Properties predicted by machine learning (not simulated directly).

## monoclinic Co3 F1 O5 (#10)
ML-r²SCAN+U results
resistivity times mean free path: 43.8 ×10⁻¹⁶ Ω m²

## monoclinic Ag2 Hf1 S3 (#12)
ML-r²SCAN+rVV10 results
hole density of states mass: 1.76 m_e

## monoclinic Cd3 Se10 Te6 Th1 Tl10 (#4)
ML-r²SCAN and r²SCAN+rVV10 results
highest polar longitudinal frequency: 202 cm-1

## trigonal Cr1 Gd1 O6 S1 (#163)
ML-r²SCAN+U results
distance to the next valence band of its spin: 0.001 eV

## monoclinic Cr1 Sb1 Te4 (#12)
ML-r²SCAN+rVV10 results
spin polarisation at Fermi level: 11 %

## SrCuS2 (P4/nmm)
ML-DFT-r2SCAN results
states at Fermi level: 0.332 per eV per atom

## tetragonal Nb5 P4 Pt4 (#87)
ML-DFT-r2SCAN results
absorption of a small sphere in water (700 to 1350 nm): 4.40 μm²/μm³

## tetragonal As1 O6 Pt1 Y1 (#102)
ML-DFT-r2SCAN results
hydrostatic bulk modulus: 204 GPa

## monoclinic Ag1 Cr1 O8 W2 (#13)
ML-r²SCAN+U and HSE06 results
refractive index: 2.22

## monoclinic Au1 Cu1 Ge1 S2 Se2 (#9)
ML-r²SCAN + spin-orbit coupling results
r2SCAN gap with the coupling: 0.30 eV

## Na2S(110) covered by Ni3Se2(10-11)
ML-r²SCAN+rVV10 with HSE06 band edges results
remark: this method failed a lab check
hole barrier: 2.25 eV

## cubic Al3 Cl1 Ge3 Li4 O12 (#218)
ML-DFT-r2SCAN results
vibrational free energy (298 K): 57 meV/atom